Estimated by a model fitted to DFT

{"formula": "L12 HfIr3(110)/orthorhombic Rb2ZnCl4(001)", "xc": "surrogate r2SCAN+rVV10", "remark": "this method failed a lab check: work of separation", "work of separation [J/m²]": 0.8}
{"formula": "C15 YPt2(110)/tetragonal PdHg(101)", "xc": "surrogate r2SCAN+rVV10", "work of separation [J/m²]": 2.38}
{"formula": "Fm-3m Co2MnSi(110) on Fm-3m Al(110)", "xc": "surrogate r2SCAN+rVV10", "work of separation [J/m²]": 3.47}
{"formula": "hexagonal Pd2Ge(10-10)/tetragonal TiSb2(101)", "xc": "surrogate r2SCAN+rVV10", "work of separation [J/m²]": 2.15}
{"formula": "tetragonal BaSe3(100)/antiperovskite K3OI(110)", "xc": "surrogate r2SCAN+rVV10", "work of separation [J/m²]": 0.39}
{"formula": "bcc V(110)/tetragonal RbAlF4(100)", "xc": "surrogate r2SCAN+rVV10", "remark": "this method failed a lab check: work of separation", "work of separation [J/m²]": 0.57}
{"formula": "monoclinic MoO2(10-1)/orthorhombic Co2Si(001)", "xc": "surrogate r2SCAN+rVV10", "work of separation [J/m²]": 1.88}
{"formula": "tetragonal Ni3P(110)/orthorhombic OsP2(101)", "xc": "surrogate r2SCAN+rVV10", "remark": "this method failed a lab check: work of separation", "work of separation [J/m²]": 2.56}
{"formula": "monoclinic Ni5Ge3(100)/cubic V3Si(110)", "xc": "surrogate r2SCAN+rVV10", "work of separation [J/m²]": 5.11}
{"formula": "TiO2(110) [P42/mnm]/antifluorite Mg2Si(110)", "xc": "surrogate r2SCAN+rVV10", "work of separation [J/m²]": 1.74}
{"formula": "RuAl(110) on Ti-ended Ti2SnC(0001) (211 MAX structure)", "xc": "surrogate r2SCAN+rVV10", "remark": "this method has passed no lab check, and failed one on pairs that react", "work of separation [J/m²]": 4.88}
{"formula": "NaCl-type ThGe(100)/cubic HfW2(100)", "xc": "surrogate r2SCAN+rVV10", "work of separation [J/m²]": 3.21}